In place of calculations or measurements, all entries below give a machine-learned model's estimate of what the named method would yield. Some random noise has been added.

What does ML-predicted DFT-HSE06 give for the binding energy (positive if they attract) (between neutral defects) of the Hf(Si)-Nb(i) complex in zinc-blende SiGe (ordered mixed crystal)? about 1.2 eV.
Turning to a La_{Ge}-Ag_{i} pair in diamond-cubic Ge (Fd-3m), the ML-predicted DFT-HSE06 binding energy (positive if they attract) (between neutral defects) amounts to about 1.79 eV.
In ML-predicted DFT-HSE06, the E_b (neutral defects, > 0 is attractive) associated with the complex formed by a substitutional Sb atom and a substitutional Pt atom in α-germanium is about 1.1 eV.
Property: total vacancy-dopant binding energy; system: a vacancy whose nearest neighbours include one Al and one Sn in diamond-cubic Ge (Fd-3m) (remark: all defects neutral); ML-predicted DFT-HSE06 value: 1.07 eV.
Property: binding energy (neutral pair from neutral constituents, positive if bound); system: the complex formed by cadmium on the silicon site and iron on the germanium site (Cd_Si–Fe_Ge) in zinc-blende Si₀.₅Ge₀.₅ (F-43m, no. 216, alloy with ordered site occupancy); ML-predicted DFT-HSE06 value: 0.5 eV.
In ML-predicted DFT-HSE06, the stepwise interstitial binding energy associated with an extra Ti atom between lattice sites attached to the Te3V cluster in Ge (remark: all defects neutral) is 1.3 eV.
The binding energy (positive if they attract) (between neutral defects) for La at the Si position neighboring Mg at the Si position in zinc blende Si0.5Ge0.5 (ordered mixed crystal), according to ML-predicted DFT-HSE06, is about 0.7 eV.
Modelling the defect in germanium made by adding Pt at an interstitial site to the Zn3V complex with ML-predicted DFT-HSE06, one finds that the sequential binding energy (energy with which the preformed neutral cluster holds one further neutral interstitial) is 2.44 eV.
Going by ML-predicted DFT-HSE06, the E_bind (positive if bound) for neutral pair from neutral constituents for a pair made of a Ru substitutional on Ge and a Ru substitutional on Ge (Ru_Ge–Ru_Ge) in zinc-blende SiGe (alloy in an ordered configuration) should be about 0.3 eV.
The ML-predicted DFT-HSE06 prediction for the binding energy (neutral pair from neutral constituents, positive if bound) of an interstitial molybdenum atom complexed with sodium at a substitutional site in diamond cubic elemental silicon is 2.59 eV.
The ML-predicted DFT-HSE06 prediction for the association energy for neutral defects (> 0 is attractive) of the S_i–Ru_Ge complex in α-germanium is about 1.2 eV.
According to ML-predicted DFT-HSE06, the interstitial detachment energy (cost of moving the added interstitial far from the cluster, all species neutral) for the defect in germanium (Ge) made by adding one Mo atom in an interstitial position to a vacancy with one Sb on neighbouring lattice sites equals 3.3 eV.
With ML-predicted DFT-HSE06, the binding energy (positive if they attract) (between neutral defects) for Co on Si's site next to interstitial Ru in zinc-blende SiGe (F-43m, an ordered alloy) is 2.1 eV.
If you need the pair binding energy (positive means attraction) for neutral defects for Ru on Ge's site next to Zr on Ge's site in diamond-cubic Ge (Fd-3m), ML-predicted DFT-HSE06 gives about 1.4 eV.
The ML-predicted DFT-HSE06 result for the total complex binding energy (summed formation energies of the neutral constituents minus that of the neutral cluster) of a vacancy decorated with one Zn and three Al on adjacent substitutional sites in diamond cubic elemental silicon is 5.35 eV.
